Estimates, from a fitted model

For each compound: ML-estimated bulk modulus B [GPa]; ML-estimated Vickers hardness H_V [HV]; ML-estimated formation enthalpy [eV atom⁻¹]
Fe2Ir 199 399 -0.09
Al0.2Au0.8Cl3 (C2/m, #12) 12.2 110 -0.62
BiCrBr2.3744O0.5936 27.2 168 -0.99
Cr5Pb2O12 92 677 -1.94
Mg2.85Ba0.15Sb1.4925Bi0.4975Te0.01 40.5 76 -0.52
Rb2SmZn5Sb5 35.7 212 -0.46
Cr2GeO4 133 1104 -2.06
BaTi(LuO3)2 144 1000 -3.61
WCl 36.5 244 -0.44
Ce3Gd2Mg2Ga6 64 348 -0.60
KPrN4O12 29.9 125 -1.00
MgPd2O4 160 822 -1.27
RbSCO 16.6 119 -1.15
Na2NiS2 (Immm, #71) 41.7 188 -0.97
GaTi 116 432 -0.48
ErGdO3 149 719 -3.86
YFe4Sb12 92 459 -0.21
KCu2Br3 17.0 61 -1.03
CaSb12Ni4 (Im-3, #204) 82 504 -0.27
Mn6SiSb3 62 350 -0.19
AsH3 5.8 116 0.13
In2Zn2GeS7 42.8 312 -0.79
C4SiTbTi6 158 804 -0.88
RbAlV2O7 52 569 -2.62
CaBeCl4 23.8 107 -2.23
Nd2(CO3)3 82 429 -2.52
KScS2O6 32.2 341 -2.22
Ca3AgSbO6 119 593 -2.44
K3CrC6O6 31.6 306 -1.17
NiIr5 318 235 0.01
YMg5 42.3 168 -0.07